- Ba7W4O19 (C2/m): ML-HSE high-frequency dielectric constant ε∞ 4.07
- Ca2Al2SiO7 (Cc), Al vacancy, in the growth that favours it most: ML-r²SCAN with HSE06 band edges (remark: further charges may be stable) defect formation energy at mid-gap 3.50 eV
- Nb2O5 (C2): ML-HSE high-frequency dielectric constant ε∞ 5.25
- La2ScTaO7 (P1): ML-HSE high-frequency dielectric constant ε∞ 4.26